Machine-learning estimates, not calculations

At the estimated r2SCAN+rVV10 level, Pnnm OsAs2(101) on I4/mmm Ba2ZrO4(001) shows a work of separation of 0.82 J/m².
At the estimated r2SCAN+rVV10 level, Fm-3m Yb(100) on Fd-3m ZnCr2O4(100) (remark: this method failed a lab check: work of separation) shows a work of separation of 3.1 J/m².